Estimates, from a fitted model

For each compound: ML-estimated bulk modulus [GPa]; ML-estimated enthalpy of formation [eV per atom]; ML-estimated average volume per atom [Å³ per atom]
Si8O7 (C2/m): 58 -2.01 15.12
ZrCoN: 235 -1.20 11.67
RbAs3: 13.1 -0.28 32.9
BaCe0.98Y0.02O2.925: 108 -3.53 17.04
Al0.8Co5.688Ni0.632W0.88: 214 -0.13 11.50
Mn5N2: 143 -0.34 10.60
TiSnS: 102 -1.00 18.38
MnFe2Sn10: 69 -0.04 21.8